According to ML-r²SCAN, CaLa₃Ni₈(11-20) surface [R3m] has an electron work function of 3.08 eV.

According to ML-r²SCAN, Fe₄Co₈Be₃B(001) surface [P4/mmm] has an electron work function of 4.37 eV.

According to ML-r²SCAN, the (311) surface of MgGa12Ni7Ge4 [Fm-3m] has an electron work function of 4.32 eV.

According to ML-r2SCAN+rVV10, Au₂AgPb(0001) surface [P-3m1] has an electron work function of 4.12 eV.

According to ML-r²SCAN, Tc(0001) surface [P6₃/mmc] has an electron work function of 4.73 eV.

At the ML-r²SCAN level, ScRu₂GaC(010) surface [Cmcm] shows an electron work function of 4.08 eV.

At the ML-r²SCAN level, the (10-11) surface of Hf5Ge3Ga [P63/mcm] shows an electron work function of 3.80 eV.

According to ML-r²SCAN, Fe₅TeAsPSe(001) surface [Pm] has an electron work function of 4.72 eV.

According to ML-r²SCAN, Ti₂BeSi(111) surface [P2₁/m] has an electron work function of 4.40 eV.

According to ML-r²SCAN, the (131) surface of TiMg9 [Cmmm] has an electron work function of 3.77 eV.

At the ML-r²SCAN level, Mn₂IrSi(101) surface [I-4m2] shows an electron work function of 4.02 eV.

At the ML-r²SCAN level, the (11-20) surface of ScZrIn [P63/mmc] shows an electron work function of 4.01 eV.